Task: estimate the ML-r2SCAN result for a solid solution of aluminum in molybdenum at a temperature of 600 K.
Answer: intergranular segregation free energy -0.24 eV

Q: What does ML-r2SCAN give for a solid solution of cadmium in titanium at a temperature of 600 K?
A: The intergranular segregation free energy is -0.26 eV.

Q: What does ML-r2SCAN give for a solid solution of mercury in cobalt at a temperature of 900 K?
A: The intergranular segregation free energy is -0.69 eV.

Task: estimate the ML-r2SCAN result for As in Ru at 800 K.
Answer: intergranular segregation free energy -0.93 eV

Task: estimate the ML-r2SCAN result for a solid solution of bromine in molybdenum at a temperature of 750 K.
Answer: intergranular segregation free energy -1.72 eV

Task: estimate the ML-r2SCAN result for S in Cu at 700 K.
Answer: intergranular segregation free energy -0.96 eV

Q: What does ML-r2SCAN give for a solid solution of niobium in nickel at a temperature of 800 K?
A: The intergranular segregation free energy is -0.60 eV.

Task: estimate the ML-r2SCAN result for H solute in hcp Co at 650 K.
Answer: intergranular segregation free energy -0.17 eV

Task: estimate the ML-r2SCAN result for a solid solution of nitrogen in iridium at a temperature of 550 K.
Answer: intergranular segregation free energy -1.19 eV

Task: estimate the ML-r2SCAN result for a solid solution of strontium in silver at a temperature of 550 K.
Answer: intergranular segregation free energy -0.92 eV

Q: What does ML-r2SCAN give for a solid solution of vanadium in aluminum at a temperature of 900 K?
A: The intergranular segregation free energy is -0.21 eV.

Task: estimate the ML-r2SCAN result for a solid solution of yttrium in tantalum at a temperature of 650 K.
Answer: intergranular segregation free energy -0.95 eV

Task: estimate the ML-r2SCAN result for a solid solution of scandium in cobalt at a temperature of 700 K.
Answer: intergranular segregation free energy -0.78 eV

Task: estimate the ML-r2SCAN result for a solid solution of vanadium in rhodium at a temperature of 650 K.
Answer: intergranular segregation free energy -0.13 eV

Task: estimate the ML-r2SCAN result for a solid solution of bismuth in tantalum at a temperature of 800 K.
Answer: intergranular segregation free energy -0.70 eV

Task: estimate the ML-r2SCAN result for a solid solution of thallium in copper at a temperature of 900 K.
Answer: intergranular segregation free energy -0.72 eV

Q: What does ML-r2SCAN give for a solid solution of tin in titanium at a temperature of 650 K?
A: The intergranular segregation free energy is -0.23 eV.

Q: What does ML-r2SCAN give for Ga in Pt at 750 K?
A: The intergranular segregation free energy is -0.09 eV.

Task: estimate the ML-r2SCAN result for a solid solution of magnesium in titanium at a temperature of 550 K.
Answer: intergranular segregation free energy -0.17 eV

Q: What does ML-r2SCAN give for Re in Al at 900 K?
A: The intergranular segregation free energy is -0.29 eV.

Task: estimate the ML-r2SCAN result for Ru in Rh at 700 K.
Answer: intergranular segregation free energy -0.10 eV

Task: estimate the ML-r2SCAN result for a solid solution of zinc in rhodium at a temperature of 400 K.
Answer: intergranular segregation free energy -0.25 eV

Q: What does ML-r2SCAN give for a solid solution of bromine in titanium at a temperature of 900 K?
A: The intergranular segregation free energy is -0.53 eV.

Q: What does ML-r2SCAN give for B in W at 850 K?
A: The intergranular segregation free energy is -3.39 eV.